Surrogate-model predictions

When P63/mmc Hf(0001) on Fm-3m Ag(111) is calculated with surrogate r²SCAN+rVV10, the separation work is 2.97 J/m2.
We ran surrogate r²SCAN+rVV10 on P2$_{1}$3 CoSi(111) on top of P6/mmm LaZn$_{5}$(10$\bar{1}$0) and found that its separation work is 3.09 J/m2.